Values estimated by a neural network for materials that may not exist (not first-principles results)

orthorhombic CrRh2Ir (space group Amm2) / ML-r²SCAN / predicted band gap: 0.00 eV